Machine-learning estimates for materials that may not exist:

When Zr3Al3Cu3Sb2 (P-62m) is calculated with ML-r2SCAN, the imaginary part of the interband dielectric function at 3 eV is 17.1.
When CoCu4Pd2 (I4/mmm) is calculated with ML-r2SCAN, the imaginary part of the interband dielectric function at 3 eV is 10.3.